Rough figures, taken from calculations and perturbed at random

anatase TiO2 (space group I41/amd), Mg on Ti's site | approximate DFT-HSE06 (remark: the host may rearrange around Mg_Ti(+1)) | transition level ε(+/0) measured down from the CBM: 2.78 eV
GaAs (space group F-43m), Mo migration by the interstitial mechanism, zinc-blende, charge 0 | approximate DFT-HSE06 (remark: If the spin changes on the way, to 4 unpaired electrons, the barrier in r2SCAN could be as low as 1.26 eV; If the spin changes on the way, to 4 unpaired electrons, the barrier in HSE06 could be as low as 1.27 eV; If the spin changes on the way, to 2 unpaired electrons, the barrier in r2SCAN in the smaller cell could be as low as 1.69 eV) | ΔEm for 3D migration: 2.09 eV
diamond cubic Si, lattice vacancy | approximate DFT-HSE06 | transition level ε(+/0) measured from the VBM: 0.59 eV
HfO4Zr (space group Pc), scandium–aluminum complex (Sc(Hf)–Al(Hf)), modeled as an ordered alloy | approximate DFT-HSE06 (remark: the host may rearrange around Al_Hf–Sc_Hf(+1); the host may rearrange around Al_Hf(+1)) | Eb (Al(Hf)[+] + Sc(Hf)[0] → (Al(Hf)–Sc(Hf))[+], energy released on pairing): 1.86 eV
ZrN (space group Fm-3m), C migration by the interstitial mechanism, rock-salt | approximate DFT-r2SCAN | ΔEm for 3D migration: 2.18 eV
4H-SiC (space group P63mc), P on C's site next to Sc on Si's site | approximate DFT-HSE06 | transition level ε(+/0) measured from the VBM: 0.14 eV
α-quartz GeO2 (space group P3_121), Ta(i) diffusion, +5 charge state | approximate DFT-HSE06 (remark: r2SCAN's barrier changed by +0.38 eV from the smaller supercell to the larger, so it may not be converged in the cell's size) | ΔEm for 3D migration: 1.49 eV
CuAu-I ordered As2GaIn (space group P-4m2), vacancy–tellurium complex (Vac(In)–Te(As)), modeled as an ordered alloy | approximate DFT-HSE06 (remark: v_In can rearrange into a lower defect) | Eb (EF at the VBM, energy released on pairing): 0.82 eV
β-N4Si3 (space group P6_3/m), vacancy-assisted diffusion of substitutional oxygen on nitrogen sites, +2 charge state | approximate DFT-r2SCAN (remark: At the highest saddle the closed shell isn't the lowest electronic state) | migration barrier along [0 0 1]: 4.9 eV
wurtzite GaN, lithium–lithium complex (Li(i)–Li(Ga)) | approximate DFT-HSE06 | Eb (EF at midgap, energy released on pairing): 1.76 eV
zinc-blende SZn (space group F-43m), Hf(i) diffusion, +2 charge state | approximate DFT-r2SCAN | ΔEm for 3D migration: 0.95 eV
alpha-quartz O2Si (space group P3_221), gallium–carbon complex (Ga(Si)–C(O)) | approximate DFT-HSE06 (remark: C_O–Ga_Si(+1) has rearranged away from the named sites; C_O–Ga_Si can rearrange into a lower defect) | Eb (C(O)[2+] + Ga(Si)[-] → (C(O)–Ga(Si))[+], energy released on pairing): 4.61 eV
cubic diamond (C), beryllium–vacancy pair (Vac(C)–Be(C)) | approximate DFT-HSE06 | transition level ε(+/0) measured from the VBM: 0.05 eV
monoclinic HfO2, lanthanum–aluminum complex (La(Hf)–Al(Hf)) | approximate DFT-HSE06 (remark: the host may rearrange around Al_Hf–La_Hf(+1); a lower state of Al_Hf–La_Hf(+1) may be missing; the host may rearrange around Al_Hf(+1); the host may rearrange around La_Hf(+2)) | Eb (Fermi level at the host's own trapped hole's level, energy released on pairing): 1.67 eV
corundum (Al2O3), hydrogen–hafnium complex (H(i)–Hf(Al)) | approximate DFT-HSE06 | Eb (Hf(Al)[+] + H(i)[+] → (Hf(Al)–H(i))[2+], energy released on pairing): 0.36 eV
wurtzite AlN (space group P6_3mc), vacancy–silicon complex (Vac(Al)–Si(Al)) | approximate DFT-HSE06 | transition level ε(+/0) measured from the VBM: 1.85 eV